Rough figures, taken from calculations and perturbed at random.

For Zn on Cu's site next to interstitial H in Cu2O (Pn-3m) (remark: the host may rearrange around H_i(-1)), the approximate DFT-HSE06 pair binding energy for Zn_Cu[0] + H_i[-] → (Zn_Cu–H_i)[-] (energy cost of separating the pair) is 0.75 eV.
Approximate r2SCAN+rVV10 with HSE06 band edges predicts the conduction band offset (top layer relative to the bottom layer) for a GaSe/CdPSe3 van der Waals heterostructure to be about 0.53 eV.
Q: What is the approximate DFT-HSE06 transition level ε(0/-) measured from the VBM for Al on C's site next to Mg on C's site in C (Fd-3m)? A: about 1.31 eV.
At the approximate DFT-r2SCAN level, the minimum segregation energy for Zr-doped Al at 450 K is -0.6 eV.
With exchange and correlation described by approximate DFT-HSE06, the pair binding energy for neutral pair from neutral constituents (energy cost of separating the pair) for a Na-for-Zn substitution neighboring Li in an interstitial position in wurtzite zinc(II) oxide (No. 186) (remark: a level of Na_Zn may be missing) is 4.0 eV.
Density functional theory with approximate DFT-r2SCAN puts the minimum segregation energy for Fe in Cu at 450 K at -0.08 eV.
